Note: every value here is a machine-learned estimate of the named method's result; none was calculated or measured. Some random noise has been added.

With surrogate DFT (r2SCAN), the energy of segregation (dopant at the optimal interface site minus dopant in the semiconductor) for one iron atom in an interstitial position at the interface of Si(001) with an overlayer of amorphous ErLaO<sub>3</sub> (remark: an idealized interface; a learned potential made the glass) is -1.1 eV.
For reference, the surrogate hybrid DFT (HSE06) binding energy Eb (neutral defects, energy cost of separating the pair) for a defect pair of H substituting for C and As substituting for Si in 3C-SiC is 2.8 eV.
Using surrogate DFT (r2SCAN), we find that the segregation energy for one manganese atom in an interstitial position at the SiGe(110) face beneath a layer of Pd (fcc) (remark: an idealized interface) is -2.5 eV.
Using surrogate DFT (r2SCAN), we find that the work of separation (relaxed, with the impurity staying on whichever surface gives the lower energy) for the interface between Pb(001) and anti-rutile-structured Ti<sub>2</sub>N(111) containing 1.0e15 oxygen atoms per square centimetre (remark: not checked against measurements) is 0.3 J/m2.
Checked the surrogate DFT (r2SCAN) dopant segregation energy (positive if the dopant prefers the semiconductor interior to every interface site) for the Zn_i defect at the interface between PtSi and Ge(111) (remark: an idealized interface) and got -2.2 eV.
Estimated binding energy (positive if they attract) (between neutral defects) for a complex of substitutional vanadium on the aluminum site and a vacant aluminum site in 2H-AlN (surrogate hybrid DFT (HSE06)): about 5.0 eV.
Modelling the complex formed by Ta in an interstitial position and a Ni-for-Si substitution in zinc-blende GeSi (F4̄3m, ordered alloy structure) with surrogate hybrid DFT (HSE06), one finds that the binding energy Eb (neutral defects, isolated defects minus complex) is 2.3 eV.
Entry for a monovacancy with two B and one Al substituted in its first shell in diamond cubic Si (Fd-3m): surrogate hybrid DFT (HSE06) cluster binding energy (isolated neutral vacancy and dopants minus the neutral cluster) = 2.9 eV.
